Estimates, from a fitted model

Table. ML-estimated compression modulus [GPa].
AgI4O12 | 31.8
Li3YF6 | 63
CW2O6 | 101
Pt0.85Ir0.15F4 (platinum iridium fluoride) | 29.4
KEuBe4As4 | 49.3
EuSmO3 (europium samarium oxide) (#12) | 142
SrPtO3 (strontium platinum oxide) (#62) | 161
Sm4MgPt intermetallic | 54
Cs2.85K0.15ScCl6 | 16.6
Ta2MgPb3O9 (tantalum magnesium lead oxide) | 111
V3N (vanadium nitride) | 232
AgAlCr2 intermetallic | 107
TaC0.8449N0.1491 | 346
CrCo5 intermetallic | 187
Ga0.01Al0.99Sb | 57
Sc2NiS4 | 77
ScP12Ru4 | 177
CuYO3 (copper yttrium oxide) | 137
Li(CoSi3)4 | 145
Lu0.23Sm0.77VO4 | 127
Sn2Bi2O7 (tin bismuth oxide) | 167
SrMg(CO3)2 | 83
SmFeNi4 intermetallic | 137
Si3O4 | 67
Ni2SiH2O5 | 92
HfSnSb2Te6 | 33.9
YbC10 | 155
Zr2GaN (zirconium gallium nitride) (#194) | 170
Pt0.9Ni0.1N2 (platinum nickel nitride) | 341
nickel monofluoride (#225) | 114
Mo3Sb6.1Se0.9 | 115
Mn2InC (manganese indium carbide) | 116